About these data: all values are estimated by a machine-learned model of the named method and are neither calculated nor measured. Some random noise has been added.

For a system consisting of a single F interstitial bound to a vacancy with three Sb on neighbouring lattice sites in diamond cubic Si (Fd-3m) (remark: all defects neutral), the ML-hybrid DFT (HSE06) stepwise interstitial binding energy is 2.4 eV.
With ML-DFT (r2SCAN), the interface segregation energy for substitutional As on the Si site at the interface of Si(110) with an overlayer of ScIr (remark: an idealized interface) is -1.53 eV.
For the relaxed separation work (lower of the values for leaving the impurity on the film or on the substrate) for TiO2(101) (rutile structure) covered first with S at a coverage of 0.47 ML and then with Co(0001) (remark: this method failed a lab check: a work of adhesion's change between two substrates), the ML-r2SCAN+rVV10 value is about 0.35 J/m2.
If you need the relaxed separation work (lower of the values for leaving the impurity on the film or on the substrate) for a layer of CuAu(101) on a substrate of TaC(001) (rock salt type) with C at an areal density of 5.0 nm^-2 sandwiched between them (remark: this method has passed no lab check, and failed one on pairs that react), ML-r2SCAN+rVV10 gives 2.0 J/m2.
For a system consisting of B on Si's site next to interstitial Co in zinc-blende SiGe (F-43m, an ordered alloy), the ML-hybrid DFT (HSE06) Eb for neutral defects (> 0 is attractive) is 1.4 eV.
Within ML-hybrid DFT (HSE06), the Eb (energy released on pairing) for neutral pair from neutral constituents for Ca on In's site next to interstitial Pd in zinc-blende InP (F-43m) comes to about 1.4 eV.
With the ML-hybrid DFT (HSE06) functional, the binding energy Eb for neutral defects (positive = bound) for the N interstitial next to Si on the Ga site (N_i–Si_Ga) in GaP works out to 2.3 eV.
Using ML-DFT (r2SCAN), we find that the segregation energy (best interface site versus semiconductor bulk, negative values favour pile-up) for one B atom in place of a host Ge atom where Tm0.9Zn0.1O1.45 meets Ge(100) (remark: an idealized interface; a learned potential made the glass) is -3.8 eV.
Method: ML-DFT (r2SCAN); property: segregation energy per atom (most stable interface position minus a position inside the semiconductor); structure: interstitial Ru at the boundary between SiGe(100) and a film of Ir2Si (Co2Si type) (remark: an idealized interface); value: -2.2 eV.
Our ML-r2SCAN+rVV10 estimate of the relaxed work of separation (cost per unit area of detaching the film, with the impurity on the more favourable face) for the Ta(110)/HfC(001) (rock salt type) stack with Mg at an areal density of 13.1 nm^-2 between the layers (remark: this method has passed no lab check, and failed one on pairs that react) is 1.86 J/m2.
The pair binding energy (neutral defects, > 0 is attractive) that ML-hybrid DFT (HSE06) assigns to an As–vacancy defect pair (AsZn–VIn) in GaInO4Zn (P2/m, #10, an ordered alloy) is about 4.8 eV.
The entry for Pt on Si's site next to interstitial S in zinc-blende SiGe (F-43m, an ordered alloy) records the ML-hybrid DFT (HSE06) binding energy Eb (neutral defects, energy released on pairing) as 0.42 eV.
For the separation energy per unit area (after relaxation, impurity kept on the side that minimizes the energy) for Tl(0001)/SnO2-terminated BaSnO3(001) (cubic perovskite type) with C at 0.27 monolayer coverage between film and substrate (remark: not checked against measurements), the ML-DFT (r2SCAN) value is 0.11 J/m2.
Turning to Zn at a site normally held by Si at the interface between Rh2Ge (Co2Si type) and SiGe(100) (remark: an idealized interface), the ML-DFT (r2SCAN) segregation energy per atom (most stable interface position minus a position inside the semiconductor) amounts to about -0.6 eV.
